{"formula": "rhombohedral KScHf3N5", "sg": "R3m", "xc": "ML-r²SCAN", "formation energy [eV per atom]": -1.78}